Neural-network predictions for real and hypothetical materials (not first-principles results):

Mg₂Si₂C₂O₃(101̄3) slab (P3̄m1) / ML-RPBE / adsorption energy of CO by RPBE -1.16 eV